Output of a DFT surrogate for real and hypothetical materials (not first-principles results).

With ML-r2SCAN+rVV10 with HSE06 band edges, we obtain for CaTiO3 (100) [Pnma]/ZnTe (100) [F-43m] a valence band step from the substrate to the film of -3.30 eV.
Calculations on MgBr2 (0001) [P-3m1]/SrCu2O2 (101) [I4_1/amd] with ML-r2SCAN+rVV10 with HSE06 band edges yield a valence band step from the substrate to the film of -3.95 eV.
With ML-r2SCAN+rVV10 with HSE06 band edges, we obtain for BeSe (110) [F-43m]/Mg4Ta2O9 (0001) [P-3c1] a valence band step from the substrate to the film of 0.01 eV.
With ML-r2SCAN+rVV10 with HSE06 band edges, we obtain for I41/a SrZnF4(001) on P42/mnm TiO2(101) a valence band step from the substrate to the film of -2.90 eV.
Calculations on P42/nmc ZrO2(001) on Pbca ZnAs(001) with ML-r2SCAN+rVV10 with HSE06 band edges yield a valence band step from the substrate to the film of -4.06 eV.
With ML-r2SCAN+rVV10 with HSE06 band edges, we obtain for TiS3 (001) [P2_1/m]/CdSe (11-20) [P6_3mc] a valence band step from the substrate to the film of 0.16 eV.
Calculations on Pnma LaGaO3(001) on P-3m1 TiS2(0001), fit 2 with ML-r2SCAN+rVV10 with HSE06 band edges yield a valence band step from the substrate to the film of -1.26 eV.
With ML-r2SCAN+rVV10 with HSE06 band edges, we obtain for AgLaOS (001) [P4/nmm]/CuInS2 (103) [I-42d] a valence band step from the substrate to the film of -0.08 eV.
Calculations on RbLuS2 (10-14) [R-3m]/ZrO2 (011) [Pbca] with ML-r2SCAN+rVV10 with HSE06 band edges yield a valence band step from the substrate to the film of 2.11 eV.
With ML-r2SCAN+rVV10 with HSE06 band edges, we obtain for Pnma CaZrO3(010) on I4/mmm Sr4As2O(001) a valence band step from the substrate to the film of -3.51 eV.
With ML-r2SCAN+rVV10 with HSE06 band edges, we obtain for CdZnTe2 (100) [P-4m2] [zincblende (110)]/ZnSnAs2 (110) [I-42d] a valence band step from the substrate to the film of -0.30 eV.
With ML-r2SCAN+rVV10 with HSE06 band edges, we obtain for Pb2ZrTiO6 (110) [I4mm] [perovskite (100)]/Bi2SiO5 (110) [Cmc2_1] a valence band step from the substrate to the film of 0.67 eV.
Calculations on Fm-3m PbS(100) on P63/mmc TlInS2(0001) with ML-r2SCAN+rVV10 with HSE06 band edges yield a valence band step from the substrate to the film of -0.05 eV.
Calculations on P212121 GeF2(100) on R-3m MgB9N(0001) with ML-r2SCAN+rVV10 with HSE06 band edges yield a valence band step from the substrate to the film of -1.45 eV.
With ML-r2SCAN+rVV10 with HSE06 band edges, we obtain for YCuS2 (100) [Pnma]/KI (100) [Fm-3m] a valence band step from the substrate to the film of 0.79 eV.
With ML-r2SCAN+rVV10 with HSE06 band edges, we obtain for NaBr (100) [Fm-3m]/ZnCr2O4 (110) [Fd-3m] a valence band step from the substrate to the film of -0.77 eV.
Calculations on NaF (100) [Fm-3m]/CdSe (110) [F-43m], lattice match 2 with ML-r2SCAN+rVV10 with HSE06 band edges yield a valence band step from the substrate to the film of -3.59 eV.
Calculations on KNO3 (11-20) [R3m]/InNbO4 (010) [P2/c] with ML-r2SCAN+rVV10 with HSE06 band edges yield a valence band step from the substrate to the film of -0.80 eV.
Calculations on CoAl2O4 (111) [Fd-3m]/SrY2O4 (001) [Pnma] with ML-r2SCAN+rVV10 with HSE06 band edges yield a valence band step from the substrate to the film of 0.89 eV.
With ML-r2SCAN+rVV10 with HSE06 band edges, we obtain for NdNbO4 (010) [C2/c]/Ba5Sb4 (001) [Cmce], lattice match 2 (remark: 4f levels left out) a valence band step from the substrate to the film of -4.60 eV.
Calculations on MoSe2 (0001) [P6_3/mmc]/CuInSe2 (103) [I-42d] with ML-r2SCAN+rVV10 with HSE06 band edges yield a valence band step from the substrate to the film of 0.08 eV.
With ML-r2SCAN+rVV10 with HSE06 band edges, we obtain for BaO (100) [Fm-3m]/CsS (010) [Immm] a valence band step from the substrate to the film of -0.01 eV.
Calculations on Co3O4 (100) [Fd-3m]/Sr2TiO4 (001) [I4/mmm] with ML-r2SCAN+rVV10 with HSE06 band edges yield a valence band step from the substrate to the film of -0.41 eV.
Calculations on CaMg2Sb2 (0001) [P-3m1]/InGaZnO4 (11-20) [R3m] with ML-r2SCAN+rVV10 with HSE06 band edges yield a valence band step from the substrate to the film of 2.88 eV.
With ML-r2SCAN+rVV10 with HSE06 band edges, we obtain for KBr (100) [Fm-3m]/P (010) [Cmce] a valence band step from the substrate to the film of -2.17 eV.
With ML-r2SCAN+rVV10 with HSE06 band edges, we obtain for Cs2GeF6 (111) [Fm-3m]/CuInSe2 (101) [I-42d] a valence band step from the substrate to the film of -4.70 eV.
With ML-r2SCAN+rVV10 with HSE06 band edges, we obtain for SnO (001) [P4/nmm]/AgI (110) [F-43m] a valence band step from the substrate to the film of 1.05 eV.
With ML-r2SCAN+rVV10 with HSE06 band edges, we obtain for SrS (100) [Fm-3m]/SrO2 (001) [I4/mmm] a valence band step from the substrate to the film of 1.03 eV.
Calculations on MgF2 (101) [P4_2/mnm]/PrScO3 (100) [Pnma] with ML-r2SCAN+rVV10 with HSE06 band edges (remark: 4f levels left out) yield a valence band step from the substrate to the film of -2.79 eV.
With ML-r2SCAN+rVV10 with HSE06 band edges, we obtain for TiO2 (101) [I4_1/amd]/Ge (111) [Fd-3m] a valence band step from the substrate to the film of -3.21 eV.
With ML-r2SCAN+rVV10 with HSE06 band edges, we obtain for Pn-3m SiC2N4(100) on Cmcm Ta3N5(001) a valence band step from the substrate to the film of -0.97 eV.
With ML-r2SCAN+rVV10 with HSE06 band edges, we obtain for Rb2S (111) [Fm-3m]/HfSe2 (0001) [P-3m1] a valence band step from the substrate to the film of 0.36 eV.